Approximate values from a learned model for possibly hypothetical materials

Within ML-r2SCAN+U+rVV10, the magnesium lead fluoride MgPbF6 in R-3m, No. 166 is found to have a mean electron mass of 0.75 electron masses.

Within ML-DFT (r2SCAN), Ag2TiI6O18 in R-3, No. 148 is found to have a mean electron mass of 3.5 electron masses.

Within ML-r2SCAN+rVV10, the potassium lanthanum bismuth sulfide K3La2BiS6 in C2/m, No. 12 is found to have a mean electron mass of 1.15 electron masses.

the lead mercury cadmium fluoride PbHgCdF6 in P-31c, No. 163 was studied in ML-DFT (r2SCAN), where its mean electron mass equals 0.81 electron masses.

Within ML-r2SCAN+rVV10, ThHSeI in R3m, No. 160 is found to have a mean electron mass of 1.42 electron masses.

Within ML-DFT (r2SCAN), Nb3As(PO4)6 in R3 is found to have a mean electron mass of 7.2 electron masses.

RuAs12O20 in I23, No. 197 was studied in ML-DFT (r2SCAN), where its mean electron mass equals 4.6 electron masses.

V3Cu9As6WO34 in P2221 was studied in ML-r2SCAN+U, where its mean electron mass equals 9.0 electron masses.

Lu5Y11O24 in P1 was studied in ML-r2SCAN, over all directions, where its mean electron mass equals 0.54 electron masses.

the barium cerium hafnium nitride Ba2CeHfN4 in P2/m, No. 10 was studied in ML-DFT (r2SCAN), where its mean electron mass equals 0.54 electron masses.

Within ML-HSE06 + spin-orbit coupling, PtThS2 in P3m1 is found to have a mean electron mass of 0.65 electron masses.

N6H2Br4 in P21/c, No. 14 was studied in ML-r2SCAN+rVV10, where its mean electron mass equals 2.27 electron masses.

BaP4O11 in P21/c, No. 14 was studied in ML-DFT (r2SCAN), where its mean electron mass equals 0.56 electron masses.

Rb2GaRh2AuSe6 in P-1 was studied in ML-DFT (r2SCAN), where its mean electron mass equals 0.76 electron masses.

Li4MgIn2GeTe2S6 in P2 was studied in ML-r2SCAN+rVV10, where its mean electron mass equals 0.52 electron masses.

Within ML-DFT (r2SCAN), Y4LuScSb2O14 in Imma, No. 74 is found to have a mean electron mass of 0.53 electron masses.

C12H6Br4O4S in C2/c, No. 15 was studied in ML-r2SCAN+rVV10, where its mean electron mass equals 5.1 electron masses.

Within ML-HSE06 with spin-orbit coupling where it matters, over all directions, the calcium aluminum nitride Ca3AlN3 in P63/m, No. 176 is found to have a mean electron mass of 0.32 electron masses.

CoAs2N4 in P42/m, No. 84 was studied in ML-r2SCAN+U, where its mean electron mass equals 2.42 electron masses.

the barium zirconium vanadium oxide Ba3Zr2VO9 in C2/m, No. 12 was studied in ML-r2SCAN+U, where its mean electron mass equals 1.30 electron masses.

Within ML-r2SCAN+rVV10, C10H8F3CaS4O in P-1, No. 2 is found to have a mean electron mass of 5.1 electron masses.

Within ML-r2SCAN+rVV10, the zinc gallium tin antimonide ZnGaSnSb3 in C2221, No. 20 is found to have a mean electron mass of 0.060 electron masses.

BaCu2(BO3)2 in P-1, No. 2 was studied in ML-DFT (r2SCAN), where its mean electron mass equals 10.1 electron masses.

MnGaFe2Mo3O11 in Pna21 was studied in ML-r2SCAN+U+rVV10, where its mean electron mass equals 8.7 electron masses.